These calculated values have been blurred a little, so none is exact

When the nearest-neighbour pair of the Hf monovacancy and one H atom in an interstitial position in ferroelectric orthorhombic HfO2 is calculated with approximate HSE06 (remark: v_Hf–H_i(-5) may not be converged; v_Hf(-4) may not be converged; v_Hf can rearrange into a lower defect), the pair binding energy (v_Hf(-4) + H_i(-1) → v_Hf–H_i(-5)) is 0.19 eV.